| formula | symmetry | functional | result |
|---|---|---|---|
| tetragonal LaYP2O8 | I-4m2 | ML-r2SCAN meta-GGA | high-frequency dielectric constant 3.11 |
| CaNiP2O7 | P63/mmc | ML-HSE06 hybrid DFT | high-frequency dielectric constant 2.77 |
| monoclinic KFeMo2O8 | C2/c | ML-r2SCAN+U and HSE06 | high-frequency dielectric constant 3.33 |
| SiO(SO4) | C2/c | ML-r2SCAN meta-GGA | high-frequency dielectric constant 2.67 |
| tetragonal Co2SnO4 | P4122 | ML-r2SCAN meta-GGA | ion-clamped dielectric constant (r²SCAN) 4.65 |
| Sr2F2O | Ibam | ML-HSEsol | high-frequency dielectric constant 2.42 |
| monoclinic Li5GaSe4 | P21/m | ML-r2SCAN meta-GGA | ion-clamped dielectric constant (r²SCAN) 4.73 |
| tetragonal BaLa2CoS5 | I4/mcm | ML-HSE06 hybrid DFT | high-frequency dielectric constant 6.32 |